Machine-learning estimates for possibly hypothetical materials (not simulated directly):

rhombohedral Li8PbO6 (lithium lead oxide) (R-3), Pb-site Al by ML-HSE06 (remark: further charges may be stable) => E(0/−1) - E_VBM 1.1 eV
a-Hf0.7In0.3O1.85 deposited on Si by ML-r²SCAN with hybrid band edges (remark: a learned potential made the glass; this method failed a lab check) => conduction band offset Ec(insulator) − Ec(semiconductor) 0.5 eV
GaAs0.125Sb0.875/In0.1875Al0.125Ga0.6875Sb on InP0.8125Sb0.1875(001) by ML-HSE06 + spin-orbit coupling (remark: this method failed a lab check) => valence band offset Ev(first layer) − Ev(second layer) -0.1 eV
Cd–a-HfO2 interface, interfacial oxygen 2 nm⁻² by ML-r2SCAN (remark: a learned potential made the glass) => ideal work of separation with unrelaxed surfaces 2.0 J/m²
tetragonal Rb3Hg2F7 (rubidium mercury fluoride) (I4/mmm) by ML-r2SCAN => shear modulus G 12 GPa
TaN(11-20) (P-62m)/BiOCl(001) by ML-r²SCAN+rVV10 (remark: this method failed a lab check) => ideal work of separation (W_sep) 0.2 J/m²
cubic Sc-Pd-Ag compound Sc2PdAg (Fm-3m) by ML-r2SCAN => bulk modulus B 104 GPa
rhombohedral NiW6O12 (nickel tungsten oxide) (R-3) by ML-r2SCAN => shear modulus G 83 GPa
trigonal Dy3SbO7 (P3) by ML-r2SCAN => high-frequency relative permittivity 4.0
tetragonal ScInHO2F (P-42m), temperature: 300 by ML-r2SCAN => average LTC at room temperature excluding isotope scattering, from r2SCAN Boltzmann transport calculations 8 W m⁻¹ K⁻¹
hexagonal Sr4Ca3F14 (strontium calcium fluoride) (P-62m) by ML-r2SCAN (remark: without LO-TO splitting) => top zone-centre optical mode 413 cm⁻¹
bilayer Ni2Ge by ML-r²SCAN+rVV10 (remark: this method failed a lab check) => work of adhesion (Wad) 0.46 J/m²
rhombohedral Nd6PuO12 (neodymium plutonium oxide) (R-3) by ML-r2SCAN => bulk modulus B 137 GPa
Nb5Te4 on 3C-SiC(001) by ML-r²SCAN with HSE06 band edges (remark: this method failed a lab check) => n-SBH 0.3 eV
rhombohedral Sc-Al-Ni compound Sc2Al2Ni (R-3m), (0001) facet by ML-RPBE => O adsorption energy (RPBE) -2.2 eV
BiGaO3/Sr0.5Ca0.5Zr0.5Hf0.5O3 heterostructure, coherently strained to (001)-oriented SrSn0.5Ti0.5O3 by an ML model of a dielectric-dependent hybrid + spin-orbit coupling (remark: this method failed a lab check) => valence band offset Ev(first layer) − Ev(second layer) 1.3 eV